Calculated results with some random noise added

approximate HSE06 gives a complex of Ba occupying one Hf site and substitutional F on the O site at nearest-neighbour separation in monoclinic HfO2 (remark: the host may rearrange around Ba_Hf–F_O(+2); a lower state of Ba_Hf–F_O(+2) may be missing; the host may rearrange around Ba_Hf(+1); a lower state of Ba_Hf(+1) may be missing) a binding energy with the Fermi level at the host's own trapped hole's level of 0.52 eV.